Machine-learned estimates follow: all values approximate what the named method would give, and none is a calculation or measurement. Some random noise has been added.

Method: estimated r2SCAN; property: interfacial dopant segregation energy; structure: interstitial Ru at the interface of Si(110) with an overlayer of MoNi3 (remark: an idealized interface); value: -2.6 eV.
If estimated r2SCAN is used for an extra Ru atom between lattice sites at the Si(001) face beneath a layer of CuSe2 (remark: an idealized interface), the resulting interface segregation energy (referenced to the dopant inside the semiconductor, negative if the best interface site attracts it) is -1.3 eV.
At the estimated r2SCAN level, the interfacial segregation energy for the Be-on-Si substitution at the interface of Si(110) with an overlayer of Re (remark: an idealized interface) is about -3.0 eV.
We report the estimated r2SCAN interfacial dopant segregation energy for substitutional Bi on the Si site at the boundary between Si(001) and a film of TiSb (remark: an idealized interface) as -0.6 eV.
Property: dopant segregation energy; system: PtSn on Si(111) with the Mo interstitial at the interface (remark: an idealized interface); estimated r2SCAN value: about -1.36 eV.
We consider an extra Zn atom between lattice sites placed at the ErAs (rock salt)-on-SiGe(001) interface (remark: an idealized interface), for which the estimated r2SCAN segregation energy per dopant atom is -3.7 eV.
The table lists the estimated r2SCAN segregation energy per atom (most stable interface position minus a position inside the semiconductor) for F at an interstitial site at the interface of ScNi2 on Ge(110) (remark: an idealized interface) as -1.90 eV.
The estimated r2SCAN segregation energy (minimum dopant energy over interface sites minus its energy within the semiconductor) for one Hf atom in an interstitial position at the interface that Si(001) forms with ZrGe2 (remark: an idealized interface) is -2.4 eV.
For the Ru_i defect at the interface of Si(001) with an overlayer of NiSb (remark: an idealized interface), estimated r2SCAN gives the segregation energy (dopant energy at the best interface site minus that inside the semiconductor) as -2.59 eV.
Our estimated r2SCAN estimate of the segregation energy (best interface site versus semiconductor bulk, negative values favour pile-up) for Se on a host lattice site sitting between the Ni3B film and the Si(110) surface (remark: an idealized interface) is about -1.92 eV.
Question: For Sr5Ge3 (relaxed from COD 8101451) on SiGe(001) with an interstitial Li atom at the interface (remark: an idealized interface), what is the bulk-to-interface transfer energy (dopant energy at the best interface site minus that in the semiconductor) in estimated r2SCAN? Answer: -0.5 eV.
In the case of the Ni interstitial at an interface site in the HfGe (FeB type)/Si(111) stack (remark: an idealized interface), the energy of segregation (dopant at the optimal interface site minus dopant in the semiconductor) from estimated r2SCAN is about -2.24 eV.
Estimated r2SCAN interface segregation energy (lowest-energy interface site minus semiconductor bulk site) for the Mo_i defect at the interface between Yb3Ge5 and Si(111) (remark: an idealized interface): about -0.6 eV.
For the Ni interstitial at the buried interface of Rh2Si-covered Si(111) (remark: an idealized interface), the bulk-to-interface segregation energy expected from estimated r2SCAN is -2.4 eV.
